Values estimated by a neural network for real and hypothetical materials:

ML-r2SCAN run on amorphous SiO2/HfO2 with an oxide layer of 50% P and 50% Mo (remark: a learned potential made the glass; this method failed a lab check; the HfO2 is largely crystalline) finished: ΔV_T = -0.36 V
ML-r2SCAN run on stack with a mixed oxide of europium (50%) and thulium (50%) between amorphous SiO2 and amorphous HfO2 (remark: a learned potential made the glass; this method failed a lab check; the HfO2 is largely crystalline) finished: ΔV_T = -0.35 V